Machine-learning estimates, not calculations

* Ni$_{3}$Sn$_{4}$(001)/HfSe$_{2}$(0001) interface: surrogate r2SCAN+rVV10 (remark: this method failed a lab check: work of separation) separation work 0.55 J m⁻²
* Ni$_{3}$C(01$\bar{1}$2)/Hf$_{2}$Ge(211) interface: surrogate r2SCAN+rVV10 separation work 4.12 J m⁻²
* P4/mmm TiAl(101) on P42/m La2Pd2O5(110): surrogate r2SCAN+rVV10 (remark: this method failed a lab check: work of separation) separation work 2.98 J m⁻²
* CoPt(101)/MgPd(110) interface: surrogate r2SCAN+rVV10 separation work 3.29 J m⁻²
* Ni$_{3}$Si(100)/Fe$_{2}$B(101) interface: surrogate r2SCAN+rVV10 separation work 4.71 J m⁻²
* LuIr$_{2}$(111)/Au(100) interface: surrogate r2SCAN+rVV10 separation work 3.44 J m⁻²
* Zn$_{2}$PN$_{3}$(100)/Sr$_{3}$V$_{2}$O$_{8}$(01$\bar{1}$2) interface: surrogate r2SCAN+rVV10 separation work 1.09 J m⁻²
* Sc$_{2}$C(0001)/Hf$_{5}$Si$_{3}$(0001) interface: surrogate r2SCAN+rVV10 separation work 2.76 J m⁻²
* Zr$_{2}$InN(10$\bar{1}$0)/orthorhombic SrZrO$_{3}$(001) interface: surrogate r2SCAN+rVV10 (remark: this method failed a lab check: work of separation) separation work 1.05 J m⁻²
* Hf$_{2}$Ge(101)/NdGa$_{2}$(10$\bar{1}$2) interface: surrogate r2SCAN+rVV10 separation work 2.55 J m⁻²
* Fm-3m LaTe(100) on P63/mmc GaS(0001): surrogate r2SCAN+rVV10 (remark: this method failed a lab check: work of separation) separation work 0.51 J m⁻²
* PrH$_{2}$(110)/Nb$_{3}$B$_{2}$(110) interface: surrogate r2SCAN+rVV10 separation work 2.45 J m⁻²
* MgO$_{2}$H$_{2}$(0001)/GaSb(111)B interface: surrogate r2SCAN+rVV10 separation work 0.53 J m⁻²
* Y(0001) deposited on CrB-type NbB(010): surrogate r2SCAN+rVV10 (remark: this method has passed no lab check, and failed one on pairs that react) ideal work of separation (W$_{sep}$) 3.35 J m⁻²
* YRh$_{2}$(111)/Ag(100) interface: surrogate r2SCAN+rVV10 separation work 2.42 J m⁻²
* ScPt(110)/Cs$_{2}$GeF$_{6}$(110) interface: surrogate r2SCAN+rVV10 (remark: this method failed a lab check: work of separation) separation work 0.78 J m⁻²